Rough figures, taken from calculations and perturbed at random.

Q: What is the approximate PBE0 (2+/0) level relative to the valence band maximum for the Zr_Ga–Ge_Ga complex in beta-Ga2O3 (remark: at or just beyond a band edge in HSE06)? A: about 4.50 eV.
Evaluating the (3+/2+) level relative to the valence band maximum for the Mg_Al–C_Al complex in α-Al2O3 with approximate DFT-r2SCAN gives about -0.6 eV.
The approximate PBE0 data give the (2−/4−) level relative to the valence band maximum for a vacancy of O next to a vacancy of Si in alpha-quartz SiO2 (P3221) (remark: v_O–v_Si(-2) may not be converged; v_O–v_Si(-4) may not be converged) as about 8.23 eV.
System: the V_In–Mg_In complex in bixbyite In2O3 (Ia-3, No. 206) (remark: Mg_In–v_In(+2) can rearrange into a lower defect; the host may rearrange around Mg_In–v_In(+2); the host may rearrange around Mg_In–v_In(+1)); functional: approximate DFT-r2SCAN; (2+/1+) level relative to the valence band maximum: -0.46 eV.
Applied to the V_In–N_O complex in bixbyite In2O3, approximate DFT-r2SCAN gives the (4+/2+) level relative to the valence band maximum as about 0.32 eV.
In this work, the (2−/3−) level relative to the valence band maximum for the Ta_Hf–Al_Zr complex in ordered Hf0.5Zr0.5O2 (Pc, No. 7, an ordered alloy) (remark: some electrons of Al_Zr–Ta_Hf(-3) may be the host's own) at the approximate DFT-HSE06 level is about 4.96 eV.
For C_O in ordered Hf0.5Zr0.5O2 (Pc, No. 7, an ordered alloy), approximate DFT-r2SCAN gives the (3+/2+) level relative to the valence band maximum as about 2.18 eV.
The approximate DFT-HSE06 value of the (1−/4−) level relative to the valence band maximum for the V_Sr–V_Sr complex in tetragonal SrTiO3 (I4/mcm, No. 140) (remark: sensitive to the host's soft mode; the perfect host can distort, which the reference lacks; the host may rearrange around v_Sr–v_Sr(-1); v_Sr–v_Sr(-4) may not be converged) is about 0.06 eV.
With exchange and correlation described by approximate DFT-HSE06, the (3+/1+) level relative to the valence band maximum for the S_O–In_Hf complex in monoclinic HfO2 (P21/c, No. 14) (remark: a level of In_Hf–S_O may be missing) is 1.7 eV.
This section concerns the C_i–Al_Si complex in 4H-SiC, whose (0/1−) level relative to the valence band maximum in approximate DFT-HSE06 is 1.89 eV.
The approximate DFT-HSE06 value of the (1+/0) level relative to the valence band maximum for Al on B's site next to B on N's site in h-BN (P63/mmc) is about 1.57 eV.
The approximate DFT-HSE06 number for the (1+/0) level relative to the valence band maximum of F_i in Ca1 F2 (Fm-3m, No. 225) (remark: the host may rearrange around F_i(+1)) is 1.37 eV.
For reference, the approximate DFT-r2SCAN (2+/1+) level relative to the valence band maximum for the V_O–Al_Ge complex in alpha-quartz GeO2 (remark: a lower state of Al_Ge–v_O(+2) may be missing) is about 0.2 eV.
In this work, the (2−/3−) level relative to the valence band maximum for the V_Mo–Cl_S complex in molybdenite (MoS2) (P63/mmc, No. 194) (remark: Cl_S–v_Mo(-3) may not be converged) at the approximate DFT-r2SCAN level is about 1.40 eV.
For the Ti_Si–S_C complex in 4H-SiC, the (2+/1+) level relative to the valence band maximum at the approximate DFT-r2SCAN level of theory is 1.2 eV.
